Estimated by a model fitted to DFT

{"formula": "SrRuO₃(100) on top of LiGa(110)", "xc": "ML-r²SCAN+rVV10", "work of separation [J/m²]": 1.96}
{"formula": "MoP(101̄0) on top of CdGeAs₂(110)", "xc": "ML-r²SCAN+rVV10", "remark": "this method failed a lab check: work of separation", "work of separation [J/m²]": 1.09}
{"formula": "Hf(0001) on top of GeO₂(101) (rutile structure)", "xc": "ML-r²SCAN+rVV10", "remark": "this method failed a lab check: a work of adhesion's change between two substrates", "work of separation [J/m²]": 6.54}
{"formula": "CdTe(100) on top of MgO(100)", "xc": "ML-r²SCAN+rVV10", "work of separation [J/m²]": 0.39}
{"formula": "ThSe(100) on top of ZnGa₂O₄(100)", "xc": "ML-r²SCAN+rVV10", "remark": "this method failed a lab check: work of separation", "work of separation [J/m²]": 3.02}
{"formula": "Im-3m V(110) on P-31m PbSb2O6(10-11)", "xc": "ML-r²SCAN+rVV10", "remark": "this method failed a lab check: work of separation", "work of separation [J/m²]": 4}
{"formula": "ZrB₂(101̄1) on top of Sr₂NBr(101̄4)", "xc": "ML-r²SCAN+rVV10", "remark": "this method failed a lab check: work of separation", "work of separation [J/m²]": 0.89}
{"formula": "Sr(111) on top of Y-terminated YB₂(0001) (aluminium diboride structure)", "xc": "ML-r²SCAN+rVV10", "remark": "this method has passed no lab check, and failed one on pairs that react", "work of separation [J/m²]": 1.1}
{"formula": "TbHg(110) on top of Sb₂TeSe₂(0001)", "xc": "ML-r²SCAN+rVV10", "remark": "this method failed a lab check: work of separation", "work of separation [J/m²]": 1.56}
{"formula": "HfGe₂(010) on top of Sr₂Nb₂O₇(010)", "xc": "ML-r²SCAN+rVV10", "remark": "this method failed a lab check: work of separation", "work of separation [J/m²]": 1.93}
{"formula": "P-6m2 ZrTe(10-10) on P-6m2 NbN(10-10)", "xc": "ML-r²SCAN+rVV10", "work of separation [J/m²]": 0.39}
{"formula": "K₂PtCl₄(001) on top of CaMoO₄(101)", "xc": "ML-r²SCAN+rVV10", "work of separation [J/m²]": 0.48}
{"formula": "FeNi₃(110) on top of NdSe₂(102̄)", "xc": "ML-r²SCAN+rVV10", "remark": "this method failed a lab check: work of separation", "work of separation [J/m²]": 2.46}
{"formula": "TaAs(001) on top of PrMg₂(110)", "xc": "ML-r²SCAN+rVV10", "work of separation [J/m²]": 2.9}
{"formula": "Sr(111) on top of PtCoO₂(011̄2) (delafossite structure)", "xc": "ML-r²SCAN+rVV10", "remark": "this method has passed no lab check, and failed one on pairs that react", "work of separation [J/m²]": 2.35}
{"formula": "CuInTe₂(110) on top of Mg₂Ge(110)", "xc": "ML-r²SCAN+rVV10", "work of separation [J/m²]": 1.36}